Estimated by a model fitted to DFT

Within surrogate HSE06, a vacancy on the Zr sublattice adjacent to a vacancy left by a missing O atom in monoclinic ZrO2 (P21/c) (remark: shallow levels aren't counted) is found to have a ε(0/-2) above the valence band maximum of 1.61 eV.

The first-neighbour pair formed by the Al monovacancy and an extra Cu atom between lattice sites in θ-Al2O3 (C2/m) was studied in ML-estimated HSE06 (remark: shallow levels aren't counted), where its location of ε(+2/+1) above the valence band edge equals 0.64 eV.

Within ML-HSE06, Ta occupying one Hf site immediately neighbouring Lu occupying one Hf site in polar orthorhombic HfO2 (remark: shallow levels aren't counted) is found to have a location of ε(-5/-6) above the valence band edge of 5.83 eV.